{"compound": "Dy2MgS4", "space_group": "#12", "method": "ML-r2SCAN", "electron density-of-states effective mass [m_e]": 0.83}
{"compound": "Gd4Se3S4", "space_group": "#12", "method": "ML-r2SCAN+rVV10", "electron density-of-states effective mass [m_e]": 1.85}
{"compound": "C8H8Cl2F4S", "space_group": "#46", "method": "ML-r2SCAN+rVV10", "electron density-of-states effective mass [m_e]": 5.9}
{"compound": "C6H6SrN8O4", "space_group": "C2/c", "method": "ML-r2SCAN+rVV10", "electron density-of-states effective mass [m_e]": 9.4}
{"compound": "CuMgCoO3", "space_group": "#5", "method": "ML-r2SCAN+U", "electron density-of-states effective mass [m_e]": 2.23}
{"compound": "NaCe3SnS7", "space_group": "#173", "method": "ML-r2SCAN", "electron density-of-states effective mass [m_e]": 13.2}
{"compound": "Ba3Nb6O6N8", "space_group": "#147", "method": "ML-r2SCAN", "electron density-of-states effective mass [m_e]": 2.42}
{"compound": "Rb2CaTe3O12", "space_group": "#2", "method": "ML-r2SCAN", "electron density-of-states effective mass [m_e]": 0.70}
{"compound": "C7H2BrF4AgO", "space_group": "#2", "method": "ML-r2SCAN+rVV10", "electron density-of-states effective mass [m_e]": 4.1}
{"compound": "La3BiS6", "space_group": "#148", "method": "ML-r2SCAN", "electron density-of-states effective mass [m_e]": 3.9}
{"compound": "CaUCuSe3", "space_group": "#63", "method": "ML-r2SCAN+rVV10", "electron density-of-states effective mass [m_e]": 1.07}
{"compound": "Cs2AgVF6", "space_group": "#139", "method": "ML-r2SCAN", "electron density-of-states effective mass [m_e]": 15.4}
{"compound": "Mg2CoSnS4", "space_group": "#7", "method": "ML-r2SCAN", "electron density-of-states effective mass [m_e]": 4.9}
{"compound": "Rb2Sb2(SO4)F6", "space_group": "#14", "method": "ML-r2SCAN", "electron density-of-states effective mass [m_e]": 4.7}
{"compound": "NaH2SeI", "space_group": "#51", "method": "ML-r2SCAN+rVV10", "electron density-of-states effective mass [m_e]": 0.38}
{"compound": "Cs2GeBr5F", "space_group": "#107", "method": "ML-r2SCAN+rVV10", "electron density-of-states effective mass [m_e]": 0.44}